Machine-learning estimates, not calculations

Formula	Symmetry	System	Functional	Remark	Result
β-Ga2O3	-	La substituting for Ga as a nearest neighbour of Ti occupying one Ga site	estimated HSE06	shallow levels aren't counted	E(+2/+1) − E_VBM 0.3 eV
bixbyite Sc2O3	-	+2 state of interstitial Ta	ML-r2SCAN	-	activation energy for migration 2.44 eV
monoclinic HfO2	P21/c	one Ni atom in place of a host Hf atom adjacent to a single W atom replacing Hf	surrogate HSE06	shallow levels aren't counted	charge transition level (-3/-4) below the conduction band minimum 0.31 eV
4H-SiC	-	single Si interstitial with one As atom in place of a host Si atom as its nearest neighbour	ML-predicted HSE06	shallow levels aren't counted	+1/0 thermodynamic level (from VBM) 2.22 eV
alpha-Al2O3	-	Sr_Al substitutional defect directly beside Mo substituting for Al	ML-estimated HSE06	shallow levels aren't counted	transition level below conduction band (-2/-3) 0.17 eV
fluorite CaF2	-	N on F's site next to interstitial Li	ML-predicted HSE06	shallow levels aren't counted	transition level above valence band (+3/+2) 1.72 eV
ZnTe	F-43m	Sb in interstitial configuration in the +1 charge state, zinc-blende	estimated r2SCAN	-	hopping barrier for long-range diffusion 0.65 eV
alpha-SnO	P4/nmm	Li_i defect adjacent to one H atom in an interstitial position	ML-HSE06	-	E_B (neutral) -0.03 eV